According to ML-r²SCAN+rVV10 with HSE06 band edges, I41/amd TiO2(101) on Fd-3m C(110) has a valence offset (film less substrate) of -1.61 eV.
According to ML-HSE06, zirconium lead oxide (Zr2Pb4O9) in #155 has a predicted band gap of 2.52 eV.
According to ML-HSE06, Tc4Ti4Ca7BaO24 in #47 has a predicted band gap of 2.32 eV.
At the ML-r2SCAN level, the (0001) face of praseodymium zinc phosphide (PrZn2P2) in #164 shows a work function of 4.03 eV.
According to ML-r2SCAN, Ca4SCl6 in #137 has a mean lattice thermal conductivity with one isotope of each element at 300 K by the Boltzmann equation in r2SCAN of 1.59 W/(m K).
At the ML-HSE06 with spin-orbit coupling where it matters, over all directions level, CdIn3PSe4 in C2221 shows a mean electron mass of 0.144 electron masses.
According to ML-r²SCAN+rVV10 with HSE06 band edges, monoclinic NbSb2(001)/orthorhombic AlGaN2(010) [wurtzite (10-10)], lattice match 2 (remark: this method failed a lab check) has an electron barrier of 1.75 eV.
According to ML-r2SCAN, BaCu9Sn4 in P-4 (remark: without LO-TO splitting) has a top optical phonon of 232 cm⁻¹.
At the ML-r²SCAN+U, with PBEsol+U's ε∞ level, magnesium calcium nickel oxide (Mg6CaNi2O9) in #107 shows a static permittivity of 12.7.
At the ML-r²SCAN+rVV10 level, P63/mmc LiO(0001) on I4/mmm Na4OI2(001) (remark: this method failed a lab check) shows a work of separation of 0.30 J/m².
At the ML-r²SCAN with HSE06 band edges level, Ge on Mg's site in Na2Mg7Ge9O26 in P-1 (in the growth that favours it most) (remark: further charges may be stable) shows a formation energy with Fermi level in mid gap of -0.13 eV.
At the ML-r2SCAN level, TaV8Nb7C16 in P-1 shows a shear modulus of 204 GPa.